Estimates from a network trained on simulations for possibly hypothetical materials (not first-principles results).

AlN(000-1)–Mo5Si3 interface / ML-r2SCAN with HSE06 band edges (remark: this method failed a lab check) / electron barrier: 2.4 eV
PmYSCl2 in Cm / ML-DFT (r2SCAN) / bulk modulus: 30 GPa
Sm5Co2Te8As in P1 / ML-DFT (r2SCAN) / resistivity at 300 K: 121 μΩ cm
double perovskite Ba2MgMoO6, Mg-on-Ba antisite defect / ML-r2SCAN with HSE06 band edges (remark: further charges may be stable) / transition level above valence band (+1/0): 0.8 eV